Estimated by a model fitted to DFT

Immm LiC(011) on Ama2 Sr2SnS4(100) was studied in surrogate r2SCAN+rVV10, where its ideal work of separation equals 0.5 J/m2.
hexagonal Ru₇B₃(0001) on bcc Mo(111) was studied in surrogate r2SCAN+rVV10, where its ideal work of separation equals 5.7 J/m2.
Within surrogate r2SCAN+rVV10, cubic K₂SiF₆(111) on cubic MgAl₂O₄(111) is found to have an ideal work of separation of 1.3 J/m2.
Within surrogate r2SCAN+rVV10, cubic LuPd(100) on orthorhombic TiGe₂(010) is found to have an ideal work of separation of 2.6 J/m2.
rhombohedral RbPrSe₂(101̄1) on chalcopyrite MgGeAs₂(110) was studied in surrogate r2SCAN+rVV10, where its ideal work of separation equals 0.4 J/m2.
cubic Cu₃NbS₄(110) on monoclinic Lu₂WO₆(001) was studied in surrogate r2SCAN+rVV10, where its ideal work of separation equals 1.2 J/m2.
Within surrogate r2SCAN+rVV10, monoclinic TaSe₃(101̄) on orthorhombic Ir₂Si(001) is found to have an ideal work of separation of 1 J/m2.
Within surrogate r2SCAN+rVV10, orthorhombic PtGe(101) on orthorhombic W₂C(101) is found to have an ideal work of separation of 3.7 J/m2.
Pm-3m HoRh(100) on P4/nmm NaMgAs(101) was studied in surrogate r2SCAN+rVV10 (remark: this method failed a lab check: work of separation), where its ideal work of separation equals 1.7 J/m2.
fcc Cu(110) on rhombohedral NaLuS₂(101̄4) was studied in surrogate r2SCAN+rVV10 (remark: this method failed a lab check: work of separation), where its ideal work of separation equals 1.1 J/m2.
Within surrogate r2SCAN+rVV10, cubic Cu₃Au(110) on orthorhombic Rh₂O₃(100) (remark: this method failed a lab check: work of separation) is found to have an ideal work of separation of 2.3 J/m2.
Within surrogate r2SCAN+rVV10, orthorhombic YGe₃(001) on cubic V₃Sn(111) is found to have an ideal work of separation of 3.4 J/m2.
Within surrogate r2SCAN+rVV10, Cmce Ba2PdF6(100) on F-43m LiAlSi(110) is found to have an ideal work of separation of 1.5 J/m2.
L21 Co₂FeAl(111) on hexagonal Nb₃Se₄(112̄0) was studied in surrogate r2SCAN+rVV10, where its ideal work of separation equals 2 J/m2.
Within surrogate r2SCAN+rVV10, orthorhombic HfSi(210) on cubic HoTl(100) is found to have an ideal work of separation of 2.7 J/m2.
orthorhombic Y₃Ge₄(001) on AlB2-type YSi₂(112̄0) was studied in surrogate r2SCAN+rVV10, where its ideal work of separation equals 1.7 J/m2.